Estimated by a model fitted to DFT

According to surrogate r2SCAN+rVV10, Fm-3m LaSb(100) on C2/c SrGa4O7(001) (remark: this method failed a lab check: work of separation) has an interfacial work of separation of 1.11 J m⁻².

According to surrogate r2SCAN+rVV10, TiAl(101) on In<sub>2</sub>O<sub>3</sub>(110) (bixbyite structure) (remark: this method failed a lab check: a work of adhesion's change between two substrates) has an interfacial work of separation of 2.96 J m⁻².

According to surrogate r2SCAN+rVV10, P42/mnm Ti2N(111) on P4/mbm Nb3Si2(100) has an interfacial work of separation of 3.63 J m⁻².

At the surrogate r2SCAN+rVV10 level, Fdd2 Sr3As4(110) on Fd-3m CoCr2O4(100) shows an interfacial work of separation of 1.85 J m⁻².

At the surrogate r2SCAN+rVV10 level, Cu<sub>2</sub>S(101) on top of MgGeP<sub>2</sub>(001) shows an interfacial work of separation of 0.92 J m⁻².

At the surrogate r2SCAN+rVV10 level, Tm(10-11) on top of LiRhO<sub>2</sub>(0001) (remark: this method failed a lab check: work of separation) shows an interfacial work of separation of 2.71 J m⁻².

At the surrogate r2SCAN+rVV10 level, Pnnm PtGe2(010) on P6/mmm VB2(10-12) shows an interfacial work of separation of 3.48 J m⁻².

At the surrogate r2SCAN+rVV10 level, Zn(0001) on HfSi(210) (FeB type) (remark: this method has passed no lab check, and failed one on pairs that react) shows an interfacial work of separation of 1.88 J m⁻².